{"compound": "amorphous germanium-arsenic-tellurium (35 at.% Ge, 41 at.% As and 24 at.% Te)", "method": "ML-r2SCAN+rVV10", "remark": "a learned potential made the glass", "formation energy [eV/atom]": 0.1}
{"compound": "amorphous nickel-copper-boron alloy (63 at.% Ni, 10 at.% Cu and 27 at.% B)", "method": "ML-r²SCAN", "remark": "a learned potential made the glass", "formation energy [eV/atom]": -0.1}
{"compound": "amorphous Si86Mg9B5 oxide", "method": "ML-r2SCAN+rVV10", "remark": "a learned potential made the glass", "formation energy [eV/atom]": -2.9}
{"compound": "amorphous Si72Zr28 oxide", "method": "ML-r2SCAN+rVV10", "remark": "a learned potential made the glass", "formation energy [eV/atom]": -3.1}
{"compound": "amorphous iron-nickel-tantalum alloy (67 at.% Fe, 19 at.% Ni and 14 at.% Ta)", "method": "ML-r²SCAN", "remark": "a learned potential made the glass", "formation energy [eV/atom]": 0.1}
{"compound": "amorphous Pb-doped TiO2 (13 cation % Pb)", "method": "ML-r2SCAN+rVV10", "remark": "a learned potential made the glass", "formation energy [eV/atom]": -3.1}
{"compound": "a-Hf30W9.5O4.8N55.7", "method": "ML-r2SCAN+rVV10", "remark": "a learned potential made the glass", "formation energy [eV/atom]": -1.7}
{"compound": "amorphous iron-silicon (44 at.% Fe and 56 at.% Si, density 2.090 g/cm³)", "method": "ML-r2SCAN+rVV10", "remark": "a learned potential made the glass", "formation energy [eV/atom]": 0.2}
{"compound": "amorphous Zr3W alloy", "method": "ML-r²SCAN", "remark": "a learned potential made the glass", "formation energy [eV/atom]": 0.2}
{"compound": "a-Ca-Si-Mg-O (cation ratio Ca:Si:Mg = 50:34:16)", "method": "ML-r2SCAN+rVV10", "remark": "a learned potential made the glass", "formation energy [eV/atom]": -3.2}
{"compound": "a-Al-B-Si-O (cation ratio Al:B:Si = 46:43:11)", "method": "ML-r2SCAN+rVV10", "remark": "a learned potential made the glass", "formation energy [eV/atom]": -2.9}
{"compound": "amorphous tungsten-germanium-tellurium-selenium (25 at.% W, 15 at.% Ge, 30 at.% Te and 30 at.% Se)", "method": "ML-r2SCAN+rVV10", "remark": "a learned potential made the glass", "formation energy [eV/atom]": -0.2}